Estimates, from a fitted model

Columns: ML-estimated out-of-plane lattice constant [Å]; ML-estimated room-temperature thermal conductivity [W/(m K)]; ML-estimated modulus of elasticity [GPa]; ML-estimated bulk modulus [gigapascals]; ML-estimated volume per atom V₀ [Å³ per atom]
SbIrAg2O2F6 (space group P-4n2) 9.07, 0.87, 41, 48.8, 14.19
Mn-Hg compound Mn0.94Hg0.06 (space group I4/mmm) 5.18, 8.5, 170, 120, 13.17
CaNi4.33Ga0.67 (space group P6/mmm) 5.90, 30.3, 150, 125, 14.14
K2P2CoO7 (space group P-42_1m) 6.14, 2.00, 54, 46.3, 14.78
neodymium cadmium copper arsenide (NdCdCuAs2) (space group P-3m1) 6.80, 1.95, 90, 67, 21.8
Y2Pd1.33S0.57Mg (space group P4/mbm) 4.894, 12.4, 80, 75, 22.1
ErCo2B2N (space group I4/mmm) 7.33, 20.4, 270, 210, 10.38
RbCd4P3 (space group P4/mmm) 11.33, 1.71, 48, 37.7, 24.9